1. Al₀.₁₂₅In₀.₈₇₅Sb–InSb heterointerface on In₀.₈₇₅Ga₀.₁₂₅Sb(001): ML-HSE06 + SOC (remark: this method failed a lab check) valence band offset of In₀.₈₇₅Al₀.₁₂₅Sb with respect to InSb -0.1 eV
2. melt-quenched amorphous B₀.₆₃Ba₀.₃₇O₀.₅₃N₀.₅₃: ML-r2SCAN+rVV10 (remark: a learned potential made the glass) formation energy -2.0 eV/atom
3. Co8TeO10 (I-4m2): ML-r2SCAN+U (remark: without LO-TO splitting) highest Γ-point phonon frequency 660 cm⁻¹
4. Ba₄Ga₂O₇ (P2₁/c), O-site N: ML-HSE (remark: further charges may be stable) (0/-) defect level above the top of the valence band 2.2 eV
5. Bi₉Sb₅U(100) (P4/nmm): ML-r²SCAN work function φ 4.1 eV
6. Al2TeSe2 (Cmc21): ML-DD-r2SCANH with spin-orbit coupling estimated Eg 3.2 eV
7. NbTe₂(0001) (P6₃/mmc): ML-r2SCAN+D4 work function φ 5.2 eV
8. melt-quenched amorphous TiO₂–Lu₂O₃–ZrO₂ (61.3 mol% TiO₂, 22.7 mol% Lu₂O₃, 16 mol% ZrO₂): ML-r²SCAN (remark: a learned potential made the glass) static dielectric constant 22
9. As₁₃In₃La₂ (Pbca): ML-HSE estimated Eg 0.6 eV
10. Al₅CaIrPd (Imm2): ML-r²SCAN ΔEf -0.7 eV/atom
11. amorphous Mo79Ca21 oxynitride with 37% N: ML-r2SCAN+rVV10 (remark: a learned potential made the glass) formation energy -1.9 eV/atom
12. K₇SbTe₂ (P4₂/mnm): ML-r2SCAN+rVV10 incompressibility 14 GPa
13. C2/c Pd₅B₂(100) on P-31m BaSb₂O₆(10-11): ML-r2SCAN+rVV10 (remark: this method failed a lab check) interface separation energy 1.6 J/m²
14. LiSe₃Ta(10-12) (P6₃/mmc): ML-r2SCAN+rVV10 work function φ 5.5 eV
15. CsHgSb (Pbca), interstitial Hg: ML-r2SCAN+rVV10 with HSE06 band edges (remark: further charges may be stable) (+/0) defect level above the top of the valence band 0.5 eV
16. HfNI (Pmmn): ML-r²SCAN ΔEf -1.6 eV/atom